| formula | symmetry | case | functional | result |
|---|---|---|---|---|
| Sc4RuIr | No. 21 | - | ML-DFT-r2SCAN | intensity reflection coefficient at 450 nm 46.4 % |
| Y2ZrAgO | No. 44 | - | ML-DFT-r2SCAN | energy of the lowest plasmon mode 11.1 eV |
| YSc2Ag6 | No. 12 | - | ML-DFT-r2SCAN | ε_2 at 2 eV excluding the intraband (Drude) term 14.7 |
| RbRa2YTe5 | No. 71 | - | ML-r2SCAN+rVV10 | hole effective mass along [001] 3.9 mₑ |
| La2Ir5SnB2 | No. 127 | - | ML-DFT-r2SCAN | ω_p,max 4.54 eV |
| Ni(BF4)F | No. 15 | - | ML-r2SCAN+rVV10 | estimated hydrostatic deformation potential of the gap (dE_g/dlnV) -0.23 eV |
| BaSrBeO3 | No. 14 | calculated at 300 K | ML-DFT-r2SCAN | lattice thermal conductivity (k_L) 2.22 W/m·K |
| lithium aluminate | No. 33 | - | ML-DFT-r2SCAN | maximum energy harvesting figure of merit 12.47 GPa |
| C8H5TiVO2S | No. 11 | - | ML-r2SCAN+rVV10 | electron DOS mass m_de 6.7 mₑ |
| PbSc3Te6 | I-42d | - | ML-DFT-r2SCAN | upper limit of the phonon spectrum 235 cm^-1 |
| Sr3SiSn2N6 | No. 35 | - | ML-r2SCAN+rVV10 shifted to the HSE06 gap | photon energy hν at the 10 per micron onset of direct absorption 3.64 eV |
| Fe(NO3)3 | Fm-3m | - | ML-DFT-r2SCAN | lattice vibrational free energy at 1000 K -153 meV per atom |